# Properties predicted by machine learning for known or invented materials (not simulated directly)

crystal; method; remark; conduction band step from the first layer to the second layer [eV]
Ga0.5625In0.4375As/AlSb0.3125As0.6875 heterojunction on InP(001); ML-HSE06 with spin–orbit coupling; this method failed a lab check; 0.7